* rhombohedral Ra$_5$Sc$_3$TaN$_7$ (space group R$\bar{3}$), (10$\bar{1}$1) slab: ML-r²SCAN γ$_{surf}$ 0.49 J/m^2
* Cs3In2Sb2 (space group Immm), (001) surface: ML-r²SCAN+rVV10 γ$_{surf}$ 0.20 J/m^2
* hexagonal Pr$_2$Si$_2$N$_9$ (space group P6/mmm), (0001) slab: ML-r²SCAN+rVV10 γ$_{surf}$ 0.48 J/m^2
* triclinic Mg$_8$Zn$_7$Cu$_2$Au (space group P$\bar{1}$), (0 0 1) slab: ML-GGA-PBEsol γ$_{surf}$ 0.85 J/m^2
* monoclinic Sr$_7$PdAl$_{16}$S$_{16}$Se$_{16}$ (space group P2), (1 0 $\bar{1}$) slab: ML-r²SCAN γ$_{surf}$ 0.48 J/m^2
* orthorhombic ScTa$_2$C$_2$ (space group Immm), (1 0 3) slab: ML-r²SCAN γ$_{surf}$ 2.11 J/m^2
* cubic RbAg$_3$ZrS$_4$ (space group P$\bar{4}$3m), (2 1 0) slab: ML-r²SCAN+rVV10 γ$_{surf}$ 0.50 J/m^2
* hexagonal LaPdP (space group P6$_3$/mmc), (0001) slab: ML-r²SCAN γ$_{surf}$ 1.44 J/m^2